Formula & Symmetry & System & Method & Formation energy [eV] \\
\hline
indium orthoniobate & No. 12 & neutral O vacancy, O-rich growth conditions & ML-r2SCAN & 4.54 \\
Ni2RhSb6 & P-31m & neutral Sb vacancy, Sb-rich & ML-r2SCAN & 2.00 \\